{"formula": "Y3Br2NCl4", "sg": "Amm2", "xc": "ML-r2SCAN", "electron effective mass [m_e]": 1.70}
{"formula": "Be2MnSeO8", "sg": "Cmmm", "xc": "ML-r2SCAN+U", "electron effective mass [m_e]": 1.64}
{"formula": "C3H6AgClN4", "sg": "Pnma", "xc": "ML-r2SCAN+rVV10", "electron effective mass [m_e]": 3.2}
{"formula": "YLiSiO4", "sg": "P2_1/c", "xc": "ML-r2SCAN", "electron effective mass [m_e]": 0.59}